Properties predicted by machine learning (not calculations)

Q: What does ML-HSE give for amorphous Se47Ba47Ti6 oxide (remark: a learned potential made the glass)?
A: The estimated Eg (with band tails) is 4.4 eV.

Q: What does ML-HSE give for amorphous Si7Ga11Se52S30 (remark: a learned potential made the glass)?
A: The estimated bandgap without tail states is 2.1 eV.

Q: What does ML-HSE give for amorphous Ge41As6Si8Se45 (remark: a learned potential made the glass)?
A: The estimated bandgap without tail states is 1.8 eV.

Q: What does ML-HSE give for amorphous Si84Sc16 oxynitride with 36% N (remark: a learned potential made the glass)?
A: The estimated Eg (with band tails) is 4.3 eV.

Q: What does ML-HSE give for amorphous Sb64La32Ti4 oxide (remark: a learned potential made the glass)?
A: The estimated Eg (with band tails) is 4.1 eV.

Task: estimate the ML-HSE result for amorphous Sn13Ge15Se72 (remark: a learned potential made the glass).
Answer: estimated bandgap without tail states 2.0 eV

Q: What does ML-HSE give for amorphous Ge39Si4As8Te23S26 (remark: a learned potential made the glass)?
A: The estimated bandgap without tail states is 1.6 eV.

Task: estimate the ML-r2SCAN+D3 result for amorphous Ge7Si10As9Se74 (remark: a learned potential made the glass).
Answer: estimated bandgap without tail states 1.8 eV

Q: What does ML-r2SCAN+D3 give for amorphous Si7As9Sb12Te47S25 (remark: a learned potential made the glass)?
A: The estimated bandgap without tail states is 1.2 eV.

Task: estimate the ML-HSE result for amorphous 34.2La2O3·65.8TiO2 (remark: a learned potential made the glass).
Answer: estimated Eg (with band tails) 4.6 eV

Task: estimate the ML-HSE result for amorphous Sb32Ga18Ge7S30Si13 (remark: a learned potential made the glass).
Answer: estimated bandgap without tail states 1.7 eV

Q: What does ML-HSE give for amorphous Sr0.48Si0.31Y0.21O1.029N0.257 (remark: a learned potential made the glass)?
A: The estimated Eg (with band tails) is 3.6 eV.

Task: estimate the ML-r2SCAN+D3 result for amorphous Ga20Ge25As7S48 (remark: a learned potential made the glass).
Answer: estimated bandgap without tail states 1.8 eV

Task: estimate the ML-r²SCAN result for amorphous 38SiO2·32SrO·30TiO2 (remark: a learned potential made the glass).
Answer: estimated Eg (with band tails) 3.4 eV

Task: estimate the ML-r2SCAN+D3 result for amorphous Ga6Se78S16 (remark: a learned potential made the glass).
Answer: estimated bandgap without tail states 1.5 eV

Q: What does ML-r2SCAN+D3 give for amorphous Si8As41Te25Se26 (remark: a learned potential made the glass)?
A: The estimated bandgap without tail states is 1.4 eV.